Estimated by a model fitted to DFT

{"formula": "beta-Si3N4", "sg": "P63/m", "case": "interstitial C atom directly beside Na on the Si sublattice", "xc": "surrogate HSE06", "binding energy (positive if they attract) (Fermi level at the conduction band's bottom) [eV]": -2.58}
{"formula": "alpha-Al2O3", "sg": "R-3c", "case": "Ta substituting for Al immediately neighbouring F on the O sublattice", "xc": "estimated HSE06", "binding energy of the complex formed via F_O(-1) + Ta_Al(-1) → F_O–Ta_Al(-2) [eV]": 2.53}
{"formula": "4H-SiC", "case": "nearest-neighbour configuration of Cl on the C sublattice and one Ni atom in an interstitial position", "xc": "ML-HSE06", "binding energy (positive if they attract) (Cl_C(+2) + Ni_i(0) → Cl_C–Ni_i(+2)) [eV]": 0.96}
{"formula": "Hf0.5Zr0.5O2 in hafnia's polar orthorhombic form, with Hf and Zr in alternate (001) planes", "case": "La on the Zr sublattice and Ta substituting for Zr on neighbouring sites", "xc": "surrogate HSE06", "binding energy (positive if they attract) (La_Zr(-1) + Ta_Zr(-3) → La_Zr–Ta_Zr(-4)) [eV]": -0.12}